Compound, Symmetry, Case, Method, "Isotope-pure κ_ph at T = 300 K, averaged over directions (BTE, r2SCAN) [W/m·K]"
Rb4CdZn2Si20, P42/mmc, temperature: 300, ML-DFT-r2SCAN, 3